Output of a DFT surrogate for materials that may not exist (not simulated directly)

With ML-r2SCAN meta-GGA, we obtain for a TiSb2 contact to GaN(0001) an interfacial energy per unit area (γ_int) of 0.65 J m⁻².
With ML-r2SCAN meta-GGA, we obtain for a W2B contact to diamond(111) an interfacial energy per unit area (γ_int) of 3.96 J m⁻².
Calculations on AuCu on 3C-SiC(001) with ML-r2SCAN meta-GGA yield an interfacial energy per unit area (γ_int) of 1.25 J m⁻².
Calculations on Pd3Sn on GaAs(001) with ML-r2SCAN meta-GGA yield an interfacial energy per unit area (γ_int) of 0.64 J m⁻².
With ML-r2SCAN meta-GGA, we obtain for a TiNi3 contact to AlN(0001) an interfacial energy per unit area (γ_int) of 2.29 J m⁻².
With ML-r2SCAN meta-GGA, we obtain for a Ni3Sb contact to Si(111), with segregated N an interfacial energy per unit area (γ_int) of -0.65 J m⁻².
With ML-r2SCAN meta-GGA, we obtain for a TaNi2 contact to Cd2SeTe(110) an interfacial energy per unit area (γ_int) of 1.16 J m⁻².
With ML-r2SCAN meta-GGA, we obtain for a MgAu contact to InGaP2(110) an interfacial energy per unit area (γ_int) of 0.57 J m⁻².